Estimates, from a fitted model

For each compound: ML-estimated energy gap [eV]; ML-estimated enthalpy of formation from the elements [eV per atom]; ML-estimated mean atomic volume [Å³]
Zn₄SiS₆ is 3.60, -0.99, 19.83
AlP₇O₁₃ is 6.20, -2.29, 14.30
AgHg0.95Cd0.05SeBr is 1.98, -0.38, 27.8
EuAg₀.₀₂Cu₁.₉₈SrSe₄ is 1.29, -1.31, 23.4
As₂Ag is 0.76, 0.01, 20.9
Ni₀.₉₈Fe₀.₀₂O is 3.73, -1.26, 9.10
Sr₂MnInTe₅ is 1.07, -1.08, 32.2
Nd₀.₁Dy₀.₉MnO₃ is 1.34, -3.03, 11.62
CsTaW₂O₇ is 1.06, -2.43, 13.72
Na₁.₅Li₀.₅Si₂O₅ is 6.87, -2.88, 12.60
CZnO2 (Cmce) is 4.50, -1.34, 12.81
K₂NbCu₀.₈Ag₀.₂Se₄ (Fddd) is 2.18, -1.00, 29.3
CsPbI0.6Br2.4 is 2.28, -1.35, 40.1
Ba₂As₀.₉₉Bi₁.₀₁Se₅ is 1.20, -1.17, 30.2
Ca₂.₈₂Mg₀.₁₈SbN is 1.23, -1.22, 22.6
Tl₁.₈₅K₀.₁₅S is 1.12, -0.41, 29.2
TbVSe₄ is 0.81, -1.22, 24.3
Rb₃.₉₂K₀.₀₈Na₉Sb₄S₁₂ is 2.62, -1.07, 27.1
La₃AlCdTe₇ (P6₃) is 1.50, -1.35, 32.7
CdHg3(SCl2)2 is 2.68, -0.76, 25.9
Cd₃Te₂WO₁₀ is 3.78, -1.52, 14.54
K₉Li₃La₀.₃Nd₂.₇B₇O₂₁ is 5.54, -2.72, 14.08
SbGeS is 1.46, -0.25, 26.5
Al₀.₂In₀.₈Sb is 0.55, -0.18, 32.9